Estimates, from a fitted model

For each compound: ML-estimated lattice thermal conductivity [W m⁻¹ K⁻¹]; ML-estimated highest optical phonon frequency [cm⁻¹]; ML-estimated room-temperature thermal conductivity [W/m·K]
Si0.94Ge0.06BiTe3: 0.77 460 0.74
NbAlFe2: 22 350 19.9
Ca0.98Fe3.85Ru0.15Sb12.08: 1.6 260 1.66
CrSiS3: 5.9 640 2.78
SeFeSn: 3.8 250 3.14
cubic AlPdSb6 (Im-3, no. 204): 1.7 240 11.4
Pd0.97Cu0.03: 8 220 69
tetragonal MgNi2As2 (I4/mmm, no. 139): 3.3 300 24.2
GaBiSeO: 1.8 510 7.5
YbCrAs3: 3.4 280 3.19
Te0.68O0.32: 2.2 440 2.29